formula, symmetry, method, ΔE to next CB [eV]
RhScSr₃O₆, "R3̄c, rhombohedral", ML-r²SCAN, 0.00
CaTlK₂F₅, "P4/mmm, tetragonal", ML-r²SCAN+rVV10, 1.19
LaC₂BrO₆, "C2/c, monoclinic", ML-r²SCAN, 0.01
RuClF₃, "P2₁/c, monoclinic", ML-r²SCAN+rVV10, 0.01
PdNa₂Br₂Cl₄, "I4/mmm, tetragonal", ML-r²SCAN+rVV10, 0.72
ZrSrBi₂O₆, "R3, rhombohedral", ML-r²SCAN, 0.51
IrNa₃F₆, "R3, rhombohedral", ML-r²SCAN, 0.09
Sc2VPt3Sb3, C2/c, ML-r²SCAN, 0.06